Machine-learning estimates, not calculations

## Hf0.5Zr0.5O2 in hafnia's polar orthorhombic form, with Hf and Zr in alternate (001) planes, single Ga atom replacing Zr and a single Fe atom replacing Hf side by side
surrogate HSE06 results
binding energy with the Fermi level at the host's own trapped hole's level: 0.26 eV